Estimates, from a fitted model

For each compound: ML-estimated band gap [electron-volts]; ML-estimated atomic volume [Å³]
Li2Sn(IO3)6 = 4.05 14.6
NaGa3S5 = 3.52 22
Ho$_{2}$TiCoO$_{6}$ = 2.00 11.5
CsYb$_{3}$As$_{2}$S$_{10}$ = 1.89 25
Cd$_{3}$Te$_{2}$MoSe$_{10}$ = 1.52 27
SrZnSiS$_{4}$ = 4.14 23
Ga$_{4}$SnTe$_{7}$ = 1.23 32
SrBe5Sb4 = 0.39 20
triclinic YH$_{3}$NCl$_{3}$ (space group P$\bar{1}$) = 5.74 17.1
orthorhombic Rb$_{1.8}$K$_{1.2}$PSe$_{4}$ (space group Pmn2$_{1}$) = 2.63 33
Ba$_{2}$PRhO$_{6}$ = 2.18 13.9
K3CeSmBr9 = 3.19 35
cubic Ba$_{2}$LaTaO$_{6}$ (space group Fm$\bar{3}$m) = 4.48 16.1
K$_{3}$MnBiAs$_{2}$Se$_{7}$ = 1.22 29
Cs$_{2}$K$_{3}$Cu$_{2}$BiCl$_{12}$ = 1.82 29
AgGa$_{0.9}$In$_{0.1}$SnTe$_{4}$ = 0.80 32
Tl$_{6}$Se$_{0.94}$S$_{0.06}$I$_{4}$ = 1.87 37
K1.9Ag0.1Gd2Sb2Se9 = 1.28 28
MgRu1.9Rh0.1O6 = 0.28 10.6
PrP$_{2}$IO$_{9}$ = 4.74 14.0
BaCdSnSe$_{4}$ = 2.22 31
Sr3Bi2TeO9 = 2.56 15.2
Rb2TaAgSe4 = 2.26 33
LaTa0.2Nb0.8Ca2O6 = 4.10 13.7
La2HgTiSe6 = 0.64 25
K2CdSb(SH)S3 = 2.67 26
YbBSeO2 = 2.52 15.6
BaScCuO$_{3}$ = 3.30 15.3
Rb$_{3}$K(MoO$_{4}$)$_{2}$ = 4.76 19.4
Cu0.75Ag0.25CrP2Se6 = 0.90 23
AgSNO$_{5}$ = 3.67 13.2
AgBiP$_{1.4}$Sb$_{0.6}$S$_{6}$ = 1.57 22